Estimated by a model fitted to DFT

## 4H-SiC, In on the Si sublattice directly beside Te occupying one Si site
surrogate HSE06 results
binding energy at E_F = the conduction band's bottom: 0.11 eV

## tetragonal rutile SnO2, Y-on-Sn substitution directly beside the P-on-O substitution
surrogate HSE06 results
binding energy (positive if they attract) (P_O(+3) + Y_Sn(-1) → P_O–Y_Sn(+2)): 1.88 eV

## diamond cubic Si (space group Fd-3m), interstitial Na next to interstitial Ni
ML-estimated HSE06 results
binding energy of the complex formed via Na_i(+1) + Ni_i(0) → Na_i–Ni_i(+1): 0.06 eV

## bixbyite Sc2O3, Cl on O's site next to interstitial H
ML-estimated HSE06 results
association energy for Cl_O(-1) + H_i(-1) → Cl_O–H_i(-2): 0.08 eV

## diamond-cubic Ge, Bi_Ge-Cr_i pair
ML-predicted HSE06 results
binding energy with pair and constituents neutral: 0.21 eV

## α-Al2O3, complex of a Ni atom occupying an Al site and a N interstitial
ML-estimated HSE06 results
pair binding energy at total charge +1: 1.27 eV

## A-La2O3, Ge substituting for La next to Li at a site normally held by La
ML-HSE06 results
pair binding energy at total charge -5: -0.33 eV

## zinc-blende CdTe, nearest-neighbor pair of the Te vacancy and Be on the Cd site
ML-estimated HSE06 results
complex binding energy for total charge 0: 0 eV